Estimates for ideal, clean interfaces

Compound & Functional & Remark & Result \\
\hline
cubic Co2MnSi (110)/cubic Na2Se (110) stack & ML-predicted r²SCAN+rVV10 & this method failed a lab check: work of separation & work of separation per unit area 0.92 J/m^2 \\
tetragonal CoGa3 (111)/rhombohedral KDyS2 (10-14) stack & ML-predicted r²SCAN+rVV10 & this method failed a lab check: work of separation & work of separation per unit area 0.86 J/m^2 \\
MgCu2-type ZrW2 (110)/monoclinic SrNb2O6 (010) stack & ML-predicted r²SCAN+rVV10 & this method failed a lab check: work of separation & work of separation per unit area 2.48 J/m^2 \\
hexagonal Co (10-11)/orthorhombic SrCaGe (100) stack & ML-predicted r²SCAN+rVV10 & this method failed a lab check: work of separation & work of separation per unit area 1.58 J/m^2 \\
tetragonal Ba2Nb5O9 (001)/cubic FeNi3 (110) stack & ML-predicted r²SCAN+rVV10 & - & work of separation per unit area 2.21 J/m^2 \\
cubic InP (110)/tetragonal CdSnP2 (110) stack & ML-predicted r²SCAN+rVV10 & - & work of separation per unit area 1.64 J/m^2 \\
I4/m Ti5Se4(100) on P4/mmm CoPt(101) & ML-predicted r²SCAN+rVV10 & - & work of separation per unit area 2.32 J/m^2 \\
tetragonal Li2CN2 (101)/trigonal ZrS2 (0001) stack & ML-predicted r²SCAN+rVV10 & - & work of separation per unit area 0.38 J/m^2 \\
cubic KMgF3 (100)/tetragonal MnO2 (100) stack & ML-predicted r²SCAN+rVV10 & - & work of separation per unit area 0.95 J/m^2 \\
Pnma SrRuO3(010) on R-3c NdAlO3(01-12) & ML-predicted r²SCAN+rVV10 & this method failed a lab check: work of separation & work of separation per unit area 2.67 J/m^2 \\
LaScO3 (010) (orthorhombic perovskite structure) covered by Li (110) & ML-predicted r²SCAN+rVV10 & this method failed a lab check: a work of adhesion's change between two substrates & interface separation energy 1.91 J/m^2 \\
monoclinic Sr2B2O5 (001)/tetragonal CuGaS2 (110) stack & ML-predicted r²SCAN+rVV10 & - & work of separation per unit area 0.95 J/m^2 \\